Approximate values from a learned model for materials that may not exist (not simulated directly):

tetragonal Bi2Nb3N(1 0 3) [#139] by ML-r2SCAN meta-GGA => surface formation energy 0.61 J m⁻²
Ge3AgO6 [P-1] by ML-r2SCAN meta-GGA => estimated band gap 0.77 eV
LiTa3O8 (110)/BaF2 (110) heterointerface by ML-r2SCAN+rVV10 with HSE06 band edges => valence band offset (LiTa3O8 relative to BaF2) 1.32 eV
orthorhombic Tm2S3 (thulium sesquisulfide) [#60], (0 1 0) face, from the bulk band edges by ML-r2SCAN meta-GGA (remark: 4f levels left out) => ionisation energy 6.30 eV
SrO (100)/Al5C3N (0001) heterointerface by ML-r2SCAN+rVV10 with HSE06 band edges => valence band offset (SrO relative to Al5C3N) -2.02 eV
orthorhombic CdErCsTe3 [#63], Pr substituting for Er (Pr_{Er}), in the growth regime where the defect forms most readily by ML-r2SCAN+rVV10 with HSE06 band edges (remark: further charges may be stable) => formation energy ΔEf with the Fermi level at the center of the bandgap 0.00 eV
cubic CoY4Ge12 [#229] by ML-r2SCAN meta-GGA => shear modulus 44.3 GPa
orthorhombic Zn2Y2Se5(1 0 2) [#31], from the bulk band edges by ML-r2SCAN+rVV10 => ionisation energy 5.64 eV
AgZn/Si (100), with segregated Er by ML-r2SCAN with HSE06 band edges (remark: this method failed a lab check; 4f levels left out) => φBn 0.39 eV
orthorhombic ordered PtGe0.5Si0.5(2 1 0) [#31] by ML-r2SCAN meta-GGA => ΔE_CO* (r2SCAN) -0.98 eV
trigonal AuRh8Li [#162] by ML-r2SCAN meta-GGA => B0 205 GPa
Ag2PbZnO4 [I-4] by ML-r2SCAN meta-GGA => shear modulus 12.4 GPa
CdInAg2Hg [Pm] by ML-r2SCAN meta-GGA => shear modulus 15.9 GPa
ZrPtGe [F-43m], (110) surface by ML-r2SCAN meta-GGA => ionisation energy 4.02 eV
orthorhombic Cu3K2S4 [#69], neutral vacancy on the S sublattice (V_{S}), at the S-rich extreme by ML-r2SCAN meta-GGA => defect formation energy 1.31 eV
In0.3125Al0.6875As0.0625P0.9375/Ga0.9375In0.0625As heterojunction, pseudomorphic on GaAs(001) by ML-HSE06 + SOC (remark: this method failed a lab check) => valence band offset (In0.3125Al0.6875As0.0625P0.9375 relative to In0.0625Ga0.9375As) -0.80 eV
MnSe2 bilayer by ML-r2SCAN+rVV10 (remark: this method failed a lab check) => interlayer separation energy 0.316 J m⁻²
tetragonal TcSr2O4 [#139] by ML-r2SCAN meta-GGA => B0 146 GPa
rhombohedral ZnMg3SiGe3O12 [#148] by ML-HSE06 hybrid DFT => estimated band gap 5.32 eV
SrCa8Al2Sb2As6 [R-3], Sr vacancy by ML-HSE06 hybrid DFT (remark: further charges may be stable) => E(0/-1) - E_VBM 0.16 eV
non-crystalline Ti0.64Al0.36Ox by ML-r2SCAN+rVV10 (remark: a learned potential made the glass) => Young's modulus of elasticity 138 GPa
amorphous W50Sn29Cu21 oxide by ML-r2SCAN+rVV10 (remark: a learned potential made the glass) => mass per unit volume 6.09 g/cc
ML WSe2/Ti (0001) by ML-r2SCAN+rVV10 => ideal work of separation (unrelaxed) 1.61 J m⁻²
cubic Ni3MgN [#221], neutral vacancy on the N sublattice (V_{N}), at the N-rich extreme by ML-r2SCAN meta-GGA => defect formation energy 0.59 eV
Ni(111) on BaO(001) (rock salt structure) by ML-r2SCAN+rVV10 (remark: this method failed a lab check) => work of separation (WoS) 1.01 J m⁻²
trigonal PdNi21CoGa7La2 [#164] by ML-r2SCAN meta-GGA => plasma frequency ωp 2.53 eV
monolayer Bi2Te3 on Zr(10-10) by ML-r2SCAN+rVV10 with HSE06 band edges (remark: this method failed a lab check) => φBn -0.54 eV
non-crystalline B0.57Ge0.43Ox by ML-r2SCAN meta-GGA (remark: a learned potential made the glass) => zero-frequency dielectric constant 4.41
Ba2Zn3As2O2 [I4/mmm] by ML-GW (G0W0@r2SCAN) => estimated band gap 1.20 eV
V3Pt/InGaP2 (110) by ML-r2SCAN with HSE06 band edges (remark: this method failed a lab check) => φBn 0.79 eV
tetragonal Cr3Ge [#115], migration of the Cr interstitial, path: the easiest by ML-r2SCAN on a learned potential's paths => activation energy for migration 0.47 eV
non-crystalline Zr–Te–S (11 at.% Zr, 60 at.% Te and 29 at.% S) by ML-r2SCAN+rVV10 (remark: a learned potential made the glass) => mass per unit volume 4.91 g/cc